ML-r²SCAN gives Cs₂Zn₃S₄ (Ibam, No. 72) an electronic band gap at the r2SCAN level without SOC of 3.41 eV.
ML-r²SCAN gives triclinic LiTiO(PO₄) an electronic band gap at the r2SCAN level without SOC of 3.61 eV.
ML-r²SCAN predicts that RbNaAgCl₃ (P2₁/m, No. 11) has an electronic band gap at the r2SCAN level without SOC of 3.03 eV.
ML-r²SCAN gives CaGe₃Se₄ (Pm, No. 6) an electronic band gap at the r2SCAN level without SOC of 0.66 eV.
ML-r²SCAN gives Na₃RaSr₂Sb₂As (C2/c, No. 15) an electronic band gap at the r2SCAN level without SOC of 1.31 eV.
ML-r²SCAN predicts that NaNbO₃ (Pm3̄m, No. 221) has an electronic band gap at the r2SCAN level without SOC of 2.10 eV.
ML-r²SCAN predicts that C34H42Cl2As2 (P-1) has an electronic band gap at the r2SCAN level without SOC of 3.78 eV.
ML-r²SCAN predicts that Sb₅O₇Br (P2₁/c, No. 14) has an electronic band gap at the r2SCAN level without SOC of 3.24 eV.
ML-r²SCAN gives TeH16WC10Cl10 (P-4) an electronic band gap at the r2SCAN level without SOC of 1.19 eV.
ML-r²SCAN gives Y₃Tm₃Ta₄O₁₉ (P4/mmm, No. 123) (remark: 4f levels left out) an electronic band gap at the r2SCAN level without SOC of 3.47 eV.
ML-r²SCAN predicts that NaYGe₂Se₆ (C2/c, No. 15) has an electronic band gap at the r2SCAN level without SOC of 1.56 eV.
ML-r²SCAN gives C₁₇H₁₂BrF₅O₂ (P1, No. 1) an electronic band gap at the r2SCAN level without SOC of 3.40 eV.
ML-r²SCAN gives C₄H₁₄ZnN₂O₁₀P₂ (P2₁, No. 4) an electronic band gap at the r2SCAN level without SOC of 5.08 eV.
ML-r²SCAN gives TlLaSiSe4 (P21) an electronic band gap at the r2SCAN level without SOC of 2.32 eV.
ML-r²SCAN gives CsCuPSe₃ (P2₁/c, No. 14) an electronic band gap at the r2SCAN level without SOC of 1.73 eV.
ML-r²SCAN gives AgTmMo2O8 (P2/c) (remark: 4f levels left out) an electronic band gap at the r2SCAN level without SOC of 1.98 eV.
ML-r²SCAN gives CsAgPuSe₃ (Cmcm, No. 63) an electronic band gap at the r2SCAN level without SOC of 0.38 eV.
ML-r²SCAN predicts that MgAsP (R3m, No. 160) has an electronic band gap at the r2SCAN level without SOC of 0.64 eV.
ML-r²SCAN predicts that CaSb₂O₆ (P6₃/mcm, No. 193) has an electronic band gap at the r2SCAN level without SOC of 3.64 eV.
ML-r²SCAN gives C₈H₈OS₂ (P1̄, No. 2) an electronic band gap at the r2SCAN level without SOC of 2.05 eV.
ML-r²SCAN predicts that Sr₃Bi₄O₉ (R3, No. 146) has an electronic band gap at the r2SCAN level without SOC of 2.48 eV.
ML-r²SCAN predicts that In₃AlP₄ (P4̄3m, No. 215) has an electronic band gap at the r2SCAN level without SOC of 1.71 eV.
ML-r²SCAN gives FrClO₃ (R3m, No. 160) an electronic band gap at the r2SCAN level without SOC of 5.57 eV.
ML-r²SCAN gives C₁₂F₄₄Br₁₂In₂N₆O₄ (P1̄, No. 2) an electronic band gap at the r2SCAN level without SOC of 2.65 eV.
ML-r²SCAN predicts that C7H7BrO2 (P21) has an electronic band gap at the r2SCAN level without SOC of 3.47 eV.
ML-r²SCAN gives SrThN2 (R3) an electronic band gap at the r2SCAN level without SOC of 1.61 eV.
ML-r²SCAN predicts that InP₁₅ (P1̄, No. 2) has an electronic band gap at the r2SCAN level without SOC of 1.08 eV.
ML-r²SCAN gives Li₈La₇InSe₃₂ (R3̄c, No. 167) an electronic band gap at the r2SCAN level without SOC of 1.28 eV.
ML-r²SCAN gives Al2P2H6IBrO8 (C2/c) an electronic band gap at the r2SCAN level without SOC of 5.10 eV.
ML-r²SCAN gives Ba₃Bi₂O₆ (P1̄, No. 2) an electronic band gap at the r2SCAN level without SOC of 3.31 eV.
ML-r²SCAN predicts that C₁₄H₁₁La₃O₂ (P1̄, No. 2) has an electronic band gap at the r2SCAN level without SOC of 2.70 eV.
ML-r²SCAN predicts that MgSbNbO₆ (P2₁2₁2, No. 18) has an electronic band gap at the r2SCAN level without SOC of 3.59 eV.